Estimates, from a fitted model

Hi all, just a reminder that the ML-estimated high-frequency dielectric constant of PbI4 is 7.6.

Here, Ti2In2O7 has an ML-estimated electronic dielectric constant of 5.1.

Bi11.88Nb0.12O20Pt | ML-estimated optical dielectric constant | 7.5

Using InCl3? Its ML-estimated dielectric constant ε_∞ is 2.69.